Surrogate-model predictions

Nb4O5(100) (P4_2/nmc) grown on Os(0001) (P6_3/mmc)
functional: estimated r2SCAN+rVV10
work of separation: 4.28 J/m²

Ca3VN3(001) (Cmcm) grown on RbHoO2(10-11) (R-3m)
functional: estimated r2SCAN+rVV10
work of separation: 1.1 J/m²

TiSb2(101) (I4/mcm) grown on ScVO4(110) (I4_1/amd)
functional: estimated r2SCAN+rVV10
remark: this method failed a lab check: work of separation
work of separation: 1.02 J/m²

Nb(110) on C(111) (diamond structure)
functional: estimated r2SCAN+rVV10
remark: this method failed its lab check
work of separation: 2.98 J/m²

RuO2(100) (P4_2/mnm) grown on Ti2InN(10-10) (P6_3/mmc)
functional: estimated r2SCAN+rVV10
work of separation: 2.72 J/m²

Ti3O(10-10) (P-31c) grown on AlF3(01-12) (R-3c)
functional: estimated r2SCAN+rVV10
remark: this method failed a lab check: work of separation
work of separation: 1.06 J/m²

NbIr3(100) (Pm-3m) grown on Sr2ZnN2(001) (I4/mmm)
functional: estimated r2SCAN+rVV10
remark: this method failed a lab check: work of separation
work of separation: 3.23 J/m²

Ca3WO6(10-1) (P2_1/c) grown on Sr2Ta2O7(010) (Cmcm)
functional: estimated r2SCAN+rVV10
work of separation: 1.11 J/m²